HfO₂(010) [Pbca]/anosovite-type Ta₃N₅(001) heterojunction; ML-r2SCAN+rVV10 with HSE06 band edges; valence offset (film less substrate) -2.09 eV
orthorhombic YF₃(010)/high-temperature BaGeO₃(001) heterojunction; ML-r2SCAN+rVV10 with HSE06 band edges; valence offset (film less substrate) -2.89 eV
cubic AlSb(110)/orthorhombic MgB₇(010) heterojunction; ML-r2SCAN+rVV10 with HSE06 band edges; valence offset (film less substrate) 0.44 eV
tetragonal Sm₂O₂Te(101)/cubic CdTe(110) heterojunction; ML-r2SCAN+rVV10 with HSE06 band edges (remark: 4f levels left out); valence offset (film less substrate) 0.35 eV
rhombohedral Sb₂Te₃(0001)/cubic InP(110) heterojunction, coincidence cell 2; ML-r2SCAN+rVV10 with HSE06 band edges; valence offset (film less substrate) 0.44 eV
cubic ZnGa₂O₄(100)/tetragonal AgIn₅Se₈(001) heterojunction; ML-r2SCAN+rVV10 with HSE06 band edges; valence offset (film less substrate) -2.48 eV
half-Heusler YPtSb(110)/rhombohedral NaScO₂(10-14) heterojunction; ML-r2SCAN+rVV10 with HSE06 band edges; valence offset (film less substrate) 3.84 eV
Pm-3m KNiF3(100) on I-42d CuInS2(103); ML-r2SCAN+rVV10 with HSE06 band edges; valence offset (film less substrate) -2.29 eV
half-Heusler NbFeSb(110)/tetragonal CuAlSe₂(110) heterojunction; ML-r2SCAN+rVV10 with HSE06 band edges; valence offset (film less substrate) 0.72 eV
cubic LiCl(100)/4H SiC(10-10) heterojunction; ML-r2SCAN+rVV10 with HSE06 band edges; valence offset (film less substrate) -2.53 eV
I-42d AgInSe2(101) on P2/c GdTaO4(010); ML-r2SCAN+rVV10 with HSE06 band edges (remark: 4f levels left out); valence offset (film less substrate) 3.02 eV
Pnma SrHfO3(010) on P213 RuSi(100); ML-r2SCAN+rVV10 with HSE06 band edges; valence offset (film less substrate) -3.08 eV
rhombohedral Bi₂Te₂Se(0001)/cubic ZnTe(111)A heterojunction, coincidence cell 2; ML-r2SCAN+rVV10 with HSE06 band edges; valence offset (film less substrate) -0.83 eV
cubic GaAs(100)/trigonal GaAsO₄(01-12) heterojunction; ML-r2SCAN+rVV10 with HSE06 band edges; valence offset (film less substrate) 3.76 eV
orthorhombic Ca₂Sn(101)/orthorhombic perovskite GdGaO₃(001) heterojunction; ML-r2SCAN+rVV10 with HSE06 band edges (remark: 4f levels left out); valence offset (film less substrate) 4.00 eV
cubic BeS(110)/orthorhombic BeSiN₂(010) heterojunction; ML-r2SCAN+rVV10 with HSE06 band edges; valence offset (film less substrate) 1.02 eV